Output of a DFT surrogate (not first-principles results):

With ML-r2SCAN meta-GGA, we obtain for the interface between Ni3Ti and a-HfO2, with 4.5 O/nm² at the interface (remark: a learned potential made the glass; this method failed a lab check) an effective work function of 4.38 eV. Calculations on the interface between Pd3In and a-HfSiO4 with ML-r2SCAN meta-GGA (remark: a learned potential made the glass; this method failed a lab check) yield an effective work function of 4.76 eV.